Calculated results with some random noise added

rhombohedral LaAlO3, nearest-neighbor pair of an oxygen vacancy and a Hf_Al substitution by approximate HSE06 -> transition level above valence band (+1/0) 5.18 eV
wurtzite AlN (space group P63mc), Si substituting for Al paired with a vacant N site by approximate HSE06 -> thermodynamic charge transition level (-1/-3) from the valence band 5.66 eV
molybdenite (MoS2) (space group P63/mmc), N on the S sublattice immediately neighbouring Nb on the Mo sublattice by approximate HSE06 -> -1/-2 thermodynamic level (from VBM) 1.19 eV
beta-Ga2O3 (space group C2/m), S_O-O_i complex by approximate HSE06 (remark: S_O–O_i(+4) can rearrange into a lower defect; S_O–O_i(+4) may not be converged; S_O–O_i(+2) has rearranged away from the named sites; the host may rearrange around S_O–O_i(+4)) -> energy of the +4/+2 transition above the valence band top 0.34 eV
4H-SiC, Ti_Si-C_i complex by approximate HSE06 -> ε(0/-1) above the valence band maximum 2.4 eV
monoclinic ZrO2 (space group P21/c), Mg_Zr-N_O pair by approximate HSE06 -> +3/+2 level relative to the VBM 1.68 eV
Hf0.5Zr0.5O2 in hafnia's polar orthorhombic form, with Hf and Zr in alternate (001) planes, 1NN complex of Ga substituting for Hf with N at a site normally held by O by approximate HSE06 (remark: Ga_Hf–N_O(-4) can rearrange into a lower defect; some electrons of Ga_Hf–N_O(-4) may be the host's own; the host may rearrange around Ga_Hf–N_O(-4)) -> thermodynamic -2/-4 level above the valence band 5.7 eV
wurtzite GaN, C on N's site next to P on N's site by approximate HSE06 -> ε(+3/+1) referenced to the valence band edge 0.39 eV